{"formula": "AgCd2InSe4", "sg": "I-42m", "case": "Mg on In's site", "xc": "ML-r²SCAN+rVV10 with HSE06 band edges", "remark": "further charges may be stable", "(−1/0) level relative to the valence band maximum [eV]": 0.04}
{"formula": "monoclinic K2Rb6Nb3PtO15", "sg": "C2/m, monoclinic", "xc": "ML-DFT-r2SCAN", "predicted band gap [eV]": 0.71}
{"formula": "Si1−xGex (x = 0.1875)/Si1−xGex (x = 0.125) interface, coherently strained to (001)-oriented Si0.5625Ge0.4375", "xc": "ML-HSE06 + SOC", "remark": "this method failed a lab check", "conduction band lineup (Si0.875Ge0.125 measured from Si0.8125Ge0.1875) [eV]": -0.05}
{"formula": "tetragonal InC2P", "sg": "I-42d, tetragonal", "xc": "ML-DFT-r2SCAN", "formation energy [eV atom⁻¹]": 0.21}
{"formula": "orthorhombic Y3VO7", "sg": "C222_1, orthorhombic", "xc": "ML-DFT-HSE06", "predicted band gap [eV]": 2.84}
{"formula": "monoclinic C9H16N2O4S(021) surface", "sg": "P2_1, monoclinic", "xc": "ML-DFT-r2SCAN", "ionization energy [eV]": 5.68}
{"formula": "1L-PtTe2 contacted by PtTe", "xc": "ML-r²SCAN+rVV10", "unrelaxed work of separation W_sep [J m⁻²]": 0.45}
{"formula": "As2S3", "sg": "P-1", "case": "Co on As's site", "xc": "an ML model of the study of a defect (r²SCAN+rVV10, against HSE06's band edges, with one trapped carrier's self-interaction removed)", "remark": "further charges may be stable", "defect formation energy E_f (E_F at midgap, most favorable chemical potentials) [eV]": 1.58}
{"formula": "In0.4375Al0.375Ga0.1875P/In0.3125Al0.4375Ga0.25As interface, coherently strained to (001)-oriented GaAs", "xc": "ML-HSE06 + SOC", "remark": "this method failed a lab check", "conduction band lineup (In0.3125Al0.4375Ga0.25As measured from In0.4375Al0.375Ga0.1875P) [eV]": -0.04}
{"formula": "hexagonal CeVRu3", "sg": "P6_3/mmc, hexagonal", "xc": "ML-DFT-r2SCAN", "bare plasma frequency ω_pl [eV]": 3.18}
{"formula": "a-Hf0.6Ga0.4O1.31N0.33/1L-WS2 heterojunction", "xc": "ML-r²SCAN with hybrid band edges", "remark": "a learned potential made the glass; this method failed a lab check", "conduction band lineup (Hf0.6Ga0.4O1.31N0.33 measured from WS2) [eV]": 1.32}
{"formula": "hexagonal BeGaB3O7", "sg": "P6_3mc, hexagonal", "case": "at 300 K", "xc": "ML-DFT-r2SCAN", "lattice thermal conductivity without isotope scattering [W/(m·K)]": 33}
{"formula": "monoclinic TiB3S8", "sg": "Cm, monoclinic", "xc": "ML-DFT-r2SCAN", "bulk modulus K [GPa]": 21.3}
{"formula": "orthorhombic TiMo2N4", "sg": "Aea2, orthorhombic", "xc": "ML-DFT-r2SCAN", "formation energy [eV atom⁻¹]": -0.99}
{"formula": "orthorhombic La3N2Br3", "sg": "Cmcm, orthorhombic", "case": "nitrogen-on-lanthanum antisite", "xc": "ML-DFT-HSE06", "remark": "further charges may be stable", "(−1/0) level relative to the valence band maximum [eV]": 1.76}
{"formula": "triclinic Bi3TaO7", "sg": "P-1, triclinic", "xc": "ML-r²SCANh", "formation energy [eV atom⁻¹]": -1.90}
{"formula": "a-GaYO3/GaAs heterojunction", "xc": "ML-r²SCAN with hybrid band edges", "remark": "a learned potential made the glass; this method failed a lab check", "conduction band lineup (GaYO3 measured from GaAs) [eV]": 1.05}
{"formula": "rhombohedral K9Be3B10O21(BO3)", "sg": "R3, rhombohedral", "xc": "ML-DFT-r2SCAN", "remark": "without LO-TO splitting", "highest optical phonon frequency at Γ [cm⁻¹]": 1503}
{"formula": "MoCu2Si3", "sg": "Pmc21", "case": "(010) surface", "xc": "ML-DFT-r2SCAN", "surface energy γ [J m⁻²]": 1.67}
{"formula": "SrPb3O", "sg": "P4/nmm", "xc": "ML-DFT-r2SCAN", "bare plasma frequency ω_pl [eV]": 4.13}
{"formula": "Na2NiGaF7", "sg": "Imma", "xc": "ML-r²SCAN+U", "modulus of elasticity in shear [GPa]": 36.6}
{"formula": "GaSb/InAs0.875P0.125 on InP(001)", "xc": "ML-HSE06 + SOC", "remark": "this method failed a lab check", "conduction band lineup (InAs0.875P0.125 measured from GaSb) [eV]": -0.97}
{"formula": "trigonal LiInPaCl6", "sg": "P-31c, trigonal", "xc": "ML-DFT-HSE06", "predicted band gap [eV]": 3.37}
{"formula": "orthorhombic HgSiSbP(102) surface", "sg": "I2_12_12_1, orthorhombic", "xc": "ML-DFT-r2SCAN", "surface energy γ [J m⁻²]": 0.47}